Machine-learning estimates, not calculations

| Compound | Space group | System | Theory | Remark | Result |
|---|---|---|---|---|---|
| zinc-blende GaP | No. 216 | pair made of Sr incorporated on the Ga sublattice and Se incorporated on the P sublattice | estimated HSE06 | - | binding energy (energy cost of separating the pair) for Se_P• + Sr_Ga′ -> (Se_P–Sr_Ga)× 0.63 eV |
| bixbyite In2O3 | Ia-3 | Zn on In's site next to a vacancy of In | surrogate HSE06 | shallow levels aren't counted | (0/+1) charge transition level above the VBM 1.03 eV |
| cubic InP | No. 216 | pair made of a P vacancy and Fe incorporated on the In sublattice | ML-HSE06 | - | binding energy (energy cost of separating the pair) for neutral defects 1.36 eV |
| beta-Si₃N₄ | No. 176 | pair made of I incorporated on the N sublattice and Ag incorporated on the Si sublattice | surrogate HSE06 | - | binding energy (energy cost of separating the pair) for Fermi energy at mid-gap 3.67 eV |
| SiC | F-43m | Fe migration by the interstitial mechanism, 3C, charge +3 | ML-predicted r2SCAN | - | migration barrier 2.9 eV |
| zinc-blende GaAs | - | Hfᵢ diffusion, +2 charge state | surrogate HSE06 | - | migration barrier 1.68 eV |
| ordered Hf₀.₅Zr₀.₅O₂ | No. 7 | pair made of Si incorporated on the O sublattice and Be incorporated on the Zr sublattice, ordered alloy | ML-estimated HSE06 | shallow levels aren't counted | (0/+2) charge transition level above the VBM 3.45 eV |
| wurtzite AlN | P63mc | Ca on Al's site next to W on Al's site | ML-HSE06 | shallow levels aren't counted | (-1/0) charge transition level above the VBM 4.39 eV |
| HfSiO4 | I41/amd | Lu on Si's site next to a vacancy of Hf | ML-HSE06 | shallow levels aren't counted | (-3/-2) charge transition level above the VBM 2.3 eV |
| Si2N2O | Cmc21 | Sn migration by the interstitial mechanism, orthorhombic, charge 0 | ML-predicted r2SCAN | - | migration barrier 0.89 eV |
| rutile TiO₂ | - | pair made of Nb incorporated on the Ti sublattice and Mg incorporated on the Ti sublattice | ML-estimated HSE06 | - | binding energy (energy cost of separating the pair) for neutral defects 2.77 eV |
| quartz (SiO₂) | No. 154 | pair made of interstitial N and interstitial F | ML-estimated HSE06 | - | binding energy (energy cost of separating the pair) for neutral defects 3.17 eV |